Rough figures, taken from calculations and perturbed at random.

In this work, the ΔEm for 3D migration for La diffusing interstitially in zinc blende gallium arsenide (+3 charge state) at the approximate r2SCAN meta-GGA level is about 0.95 eV.
The approximate r2SCAN meta-GGA number for the migration energy barrier along the [0 1 0] direction of He diffusing interstitially in θ-alumina (neutral) is 0.41 eV.
Within the approximate r2SCAN meta-GGA approximation, the ΔEm for 3D migration for C migration by the interstitial mechanism in Sc2O3 (Ia-3, bixbyite, charge +4) takes the value 1.8 eV.
Estimated ΔEm for 3D migration for Zr diffusing interstitially in rhombohedral lanthanum aluminate (+4 charge state) (remark: In r2SCAN a form with the displaced host atom further from the guest, or the host further rearranged, lies up to 0.5 eV below the lowest compact form) (approximate r2SCAN meta-GGA): about 3.34 eV.
In the case of Ga diffusing interstitially in wurtzite zinc oxide (+3 charge state) (remark: In r2SCAN a form with the displaced host atom further from the guest, or the host further rearranged, lies up to 0.3 eV below the lowest compact form), the migration barrier within the (0 0 1) plane from approximate r2SCAN meta-GGA is 1.73 eV.
The table lists the approximate r2SCAN meta-GGA migration energy barrier along the [0 0 1] direction for Al diffusing interstitially in α-quartz silica (+1 charge state) as about 1.77 eV.
Turning to Ag diffusing interstitially in anatase titanium dioxide (+1 charge state), the approximate HSE06 hybrid DFT ΔEm for 3D migration amounts to about 0.81 eV.
For the migration energy barrier along the [0 0 1] direction for Fe migration by the interstitial mechanism in SnO2 (P42/mnm, rutile, charge +3, unpaired electrons: 5), the approximate r2SCAN meta-GGA value is 0.56 eV.
Within the approximate r2SCAN meta-GGA approximation, the ΔEm for 3D migration for V_Zn-mediated Sn_Zn diffusion in zinc blende ZnS (neutral) takes the value 1.03 eV.
For Br diffusing interstitially in diamond-cubic carbon (-1 charge state) (remark: r2SCAN's barrier changed by +0.36 eV from the smaller supercell to the larger, so it may not be converged in the cell's size), the approximate r2SCAN meta-GGA ΔEm for 3D migration is 5.79 eV.
In this work, the migration energy barrier along the [0 1 0] direction for Al migration by the interstitial mechanism in YF3 (Pnma, orthorhombic, charge +3) at the approximate r2SCAN meta-GGA level is about 1.9 eV.
In this work, the ΔEm for 3D migration for O diffusing interstitially in fcc gold at the approximate r2SCAN meta-GGA level is 0.27 eV.
The table lists the approximate r2SCAN meta-GGA migration energy barrier along the [0 0 1] direction for V_Ge-mediated Si_Ge diffusion in rutile germanium dioxide (-4 charge state) as about 3.20 eV.
Based on approximate r2SCAN meta-GGA, the ΔEm for 3D migration for Mg diffusing interstitially in zinc blende gallium antimonide (+2 charge state) is estimated at about 0.9 eV.
